Properties predicted by machine learning for known or invented materials

ML-r2SCAN+rVV10 run on monolayer WS2 on CuZn(110) finished: work of adhesion W_adh for rigid separation = 0.5 J/m2
ML-HSE run on Sr9Al2Zn4O14 [C2/m], O vacancy (remark: further charges may be stable) finished: (0/-1) CTL above the VBM = 2.2 eV
ML-r²SCAN run on WRh4Zn3 [P4/mmm], (100) surface finished: work function = 4.4 eV
ML-HSE run on PbY2Ti4O12 [Amm2, No. 38] finished: static relative permittivity = 57
ML-r²SCAN run on crystalline Mo3Ir–a-HfO2 interface (remark: a learned potential made the glass; this method failed a lab check) finished: effective metal work function = 4.1 eV
ML-r2SCAN with HSE06 band edges run on Dy2O3 [Ia-3, No. 206], H_i center, in the growth that favours it most (remark: further charges may be stable) finished: defect formation energy with E_F halfway between the VBM and CBM = 0.9 eV
ML-r2SCAN+rVV10 with HSE06 band edges run on Ca15Si5O13 [P-4, No. 81], N_O center, in the growth that favours it most (remark: further charges may be stable) finished: defect formation energy with E_F halfway between the VBM and CBM = 0.2 eV
ML-r²SCAN run on Mg2Pd2Pt4As [I4/mmm, No. 139] finished: ΔH_f = -0.6 eV atom⁻¹
ML-r2SCAN+rVV10 run on CsTmZrSe4 [P-1, No. 2], (010) surface finished: surface energy γ = 0.3 J/m2
ML-HSE run on Cd8AgHg4BS14 [P-4, No. 81] finished: electronic contribution to the dielectric constant = 6.0
ML-r2SCAN+U run on Cr(Se2O5)(SeO4) [Cc, No. 9] finished: electron effective mass = 7 mₑ
ML-r2SCAN+rVV10 run on amorphous Si46Ag14Se27Te13 (remark: a learned potential made the glass) finished: volumetric mass density = 4.5 g/cm3
ML-r2SCAN+U run on LiMgZnSbMn2O8 [Cmc21, No. 36] finished: ΔH_f = -2.1 eV atom⁻¹
ML-r2SCAN+rVV10 with HSE06 band edges run on monolayer PtTe2 on TiTe2 (remark: this method failed a lab check) finished: φ_Bn = 0.8 eV
ML-GGA-PBEsol run on Mg2ZnGa4FeMo2Ru6 [Pmm2, No. 25], (010) surface finished: surface energy γ = 2.0 J/m2
an ML model of a dielectric-dependent hybrid+SOC run on β-(Al0.625Ga0.375)2O3–β-(Al0.375Ga0.625)2O3 heterointerface grown on β-Al0.5In0.5GaO3(−201) (remark: this method failed a lab check) finished: valence band discontinuity ΔE_v (positive if higher in β-Al1.25Ga0.75O3) = -0.2 eV
an ML model of a learned potential run on a-Si–Y–O–N (30.3 at.% Si, 8.1 at.% Y, 39.4 at.% O and 22.2 at.% N) finished: volumetric mass density = 3.2 g/cm3
ML-r2SCAN+rVV10 run on Pt3Sn (111)/rhombohedral oxyfluoride-structured YOF (0001) (remark: this method failed a lab check) finished: ideal work of separation (W_sep) = 0.5 J/m2
ML-r²SCAN run on ordered ZnTe0.25S0.75 [P-43m, No. 215] finished: ε_∞ (r2SCAN) = 6.1
ML-r²SCAN run on Ba3Zr4Al11Fe6Pd4 [P-3m1, No. 164] finished: ΔH_f = -0.4 eV atom⁻¹
ML-r2SCAN+rVV10 with HSE06 band edges run on film of hexagonal CuAlO2 (11-20) on Si2N2O (010) finished: valence band discontinuity ΔE_v (positive if higher in CuAlO2) = 0.8 eV
ML-r²SCAN run on SrYIn [Pnma, No. 62], (302) surface finished: surface energy γ = 0.8 J/m2
ML-r2SCAN+rVV10 with HSE06 band edges run on CuPd(110) on KBr(110) (rock salt structure) finished: φ_Bn = 2.4 eV
ML-r2SCAN+rVV10 run on bilayer InS (remark: this method failed a lab check) finished: interfacial work of separation = 0.24 J/m2
ML-r²SCAN run on BaPtSn2 [P-1], neutral Ba vacancy, Ba-rich finished: formation enthalpy = 3.2 eV
ML-HSE run on Cs3NiPb2F9 [P-3m1, No. 164] finished: predicted E_g = 5.1 eV
ML-r²SCAN run on KC3O4N3 [C2/m, No. 12] finished: ΔH_f = -0.3 eV atom⁻¹
ML-r²SCAN run on CuIrSiS4 [Imma, No. 74] (remark: without LO-TO splitting) finished: maximum zone-center phonon frequency (no LO-TO splitting) = 475 cm-1
ML-r²SCAN run on Pt5Zn2Al [Pbam, No. 55], (210) surface finished: work function = 5.1 eV
ML-r2SCAN with HSE06 band edges run on AgZn2GaSe4 [I-42m, No. 121], V_Zn center, in the growth that favours it most (remark: further charges may be stable) finished: defect formation energy with E_F halfway between the VBM and CBM = 0.8 eV
ML-HSE06+SOC run on InP/In0.125Ga0.875As0.125Sb0.875 on InP(001) (remark: this method failed a lab check) finished: conduction band discontinuity ΔE_c (positive if higher in In0.125Ga0.875As0.125Sb0.875) = 0.4 eV
ML-HSE run on CuAuTl2S4 [Fmm2, No. 42], S_i center (remark: further charges may be stable) finished: (+1/0) CTL above the VBM = 0.5 eV